Task: estimate the ML-r2SCAN+U result for FNO6Ti4 (space group Cm, No. 8).
Answer: mh* 4.9 m_0

Task: estimate the ML-r2SCAN+rVV10 result for Br4Cl2K2Se (space group I4/mmm, No. 139).
Answer: mh* 1.27 m_0

Q: What does ML-r2SCAN+rVV10 give for Pu(ClO4)2·4H2O (space group P-1, No. 2)?
A: The mh* is 19.8 m_0.

Task: estimate the ML-r2SCAN+U result for Co2(OH)3Cl (dicobalt chloride trihydroxide) (space group C2/m, No. 12).
Answer: mh* 5.9 m_0